Estimates, from a fitted model

ML-estimated band gap energy [eV]
SnGe₇Sb₆Te₁₈: 0.48
HgAlAsSe: 1.24
Sr₂BiNbS₅ (strontium bismuth niobium sulfide): 1.35
NdCrSe₀.₂S₁.₈O: 1.18
Cu0.85InMn0.15Te2: 1.04
Y2Mn(SeO)2: 2.16
RuS₁.₈₉O₀.₀₃: 1.38
Cs₄SrSn₃Te₉ (cesium strontium tin telluride): 1.13